Within ML-r²SCAN with HSE06 band edges, NbCrN/GaN (0001) (remark: this method failed a lab check) is found to have an electron barrier of 0.7 eV.
Within ML-r²SCAN with HSE06's shift, a-HfNbAlSiOx (Hf:Nb:Al:Si = 42:39:14:5) (remark: a learned potential made the glass; this method failed a lab check) is found to have an estimated Tauc gap of 4.4 eV.
Within ML-r²SCAN with HSE06 band edges, MoNi4/GaAs (001) (remark: this method failed a lab check) is found to have an electron barrier of 0.7 eV.
Within ML-r²SCAN+rVV10, a TiAlN2 (001) [P4/mmm] [rock salt (100)]/Ag3AsSe3 (11-20) [R3c] junction (remark: this method failed a lab check) is found to have a work of separation of 1.5 J/m².
a-Ge–Si–Sb–Te–Se (24 at.% Ge, 16 at.% Si, 22 at.% Sb, 16 at.% Te and 22 at.% Se) was studied in ML-HSE06 (remark: a learned potential made the glass), where its estimated gap without tail states equals 1.5 eV.
MgInGeTe4 [I-4] was studied in ML-r²SCAN+rVV10, where its mean electron mass equals 1.0 m_e.
Within ML-HSE06+SOC, the AlAsSb (Sb content 62.5%)/In0.9375Al0.0625As0.875Sb0.125 heterojunction, pseudomorphic on GaSb(110) (remark: this method failed a lab check) is found to have an electron barrier from the first layer into the second of -1.2 eV.
trigonal Al2CaLaSi2 [P-3m1] was studied in ML-r2SCAN, where its plasma frequency equals 3.8 eV.
triclinic NdRbTeS [P-1] was studied in ML-r2SCAN, where its electronic permittivity by r2SCAN equals 5.2.
orthorhombic CuRb2F5 [Pnma] was studied in ML-r2SCAN, where its mean electron mass equals 10 m_e.
Within ML-r2SCAN, a-PAlOx (P:Al = 55:45) (remark: a learned potential made the glass) is found to have a static dielectric constant of 4.8.
Within ML-r²SCAN+rVV10, amorphous Y70Sb30 oxide (remark: a learned potential made the glass) is found to have a Young's modulus of 107 GPa.
the crystalline IrZn–amorphous Al2O3 interface was studied in ML-r2SCAN (remark: a learned potential made the glass; this method failed a lab check), where its effective work function equals 4.8 eV.
monoclinic C2H7VO2 [C2/c] was studied in ML-r²SCAN+rVV10, where its mean electron mass equals 13 m_e.
triclinic Cu5GaAlS7 [P-1] was studied in ML-r²SCAN+rVV10, where its bulk modulus equals 83 GPa.
Within ML-r2SCAN, tetragonal GaV4Ge [P4/mmm] is found to have a shear modulus of 88 GPa.